| compound | method | remark | E_form [eV/atom] |
|---|---|---|---|
| amorphous Bi74Ta26 oxide | ML-r2SCAN+rVV10 | a learned potential made the glass | -1.9 |
| non-crystalline B–Al–Ta–O (29.8 at.% B, 5.8 at.% Al, 3.1 at.% Ta and 61.2 at.% O) | ML-r2SCAN+rVV10 | a learned potential made the glass | -2.7 |
| non-crystalline Sr–Hf–O–N (23.8 at.% Sr, 22 at.% Hf, 27.1 at.% O and 27.1 at.% N) | ML-r2SCAN+rVV10 | a learned potential made the glass | -2.4 |
| non-crystalline AgAsBSe (atomic ratio Ag:As:B:Se = 6:5:38:51) | ML-r2SCAN+rVV10 | a learned potential made the glass | -0.2 |
| amorphous C84B16 at 3.100 g/cm³ | ML-r2SCAN+rVV10 | a learned potential made the glass | 0.6 |
| non-crystalline Si–Sn–O (24.7 at.% Si, 8.7 at.% Sn and 66.7 at.% O) | ML-r2SCAN+rVV10 | a learned potential made the glass | -2.6 |
| non-crystalline FeGe (atomic ratio Fe:Ge = 59:41, density 2.971 g/cm³) | ML-r2SCAN+rVV10 | a learned potential made the glass | 0.3 |
| a-Mo₀.₃₇Ni₀.₀₉Si₀.₃₃H₀.₂₁ (ρ = 1.614 g/cm³) | ML-r2SCAN+rVV10 | a learned potential made the glass | 0.0 |